These calculated values have been blurred a little, so none is exact

compound  space group  system  theory  remark  result
theta-Al2O3  C2/m  nearest-neighbour configuration of F substituting for O and the H interstitial  approximate HSE06  -  binding energy for F_O(+1) + H_i(+1) → F_O–H_i(+2) -0.38 eV
monoclinic HfO2  P21/c  In on Hf's site next to Mg on Hf's site  approximate HSE06  the host may rearrange around In_Hf–Mg_Hf(+2); the host may rearrange around In_Hf–Mg_Hf(+1)  distance of the +2/+1 level below the conduction band 5.55 eV